Estimates for ideal, clean interfaces

cubic MgSc2S4(110) deposited on orthorhombic Sr2SnS4(100) was studied in surrogate r2SCAN+rVV10, where its work of separation equals 1.2 J m-2.

Within surrogate r2SCAN+rVV10, Pm-3n W(100) on P21/m Zn3Mo2O9(101) (remark: this method failed a lab check: work of separation) is found to have a work of separation of 2 J m-2.